formula & method & result \\
\hline
GaSb(110)/SnO₂(100) heterojunction, lattice match 2 & ML-r²SCAN+rVV10 with HSE06 band edges & valence band offset of GaSb with respect to SnO₂ 3.38 eV \\
PbSb₂O₆(11-20)/Si(110) heterojunction, lattice match 2 & ML-r²SCAN+rVV10 with HSE06 band edges & valence band offset of PbSb₂O₆ with respect to Si -2.02 eV \\